Estimated by a model fitted to DFT

According to ML-estimated r²SCAN+rVV10, orthorhombic AlGaN2(010) [wurtzite (10-10)] on top of antifluorite K2S(111) has a work of interfacial separation of 0.66 J/m^2.
At the ML-estimated r²SCAN+rVV10 level, P213 RhSi(111) on R-3m RbLaO2(0001) (remark: this method failed a lab check: work of separation) shows a work of interfacial separation of 0.61 J/m^2.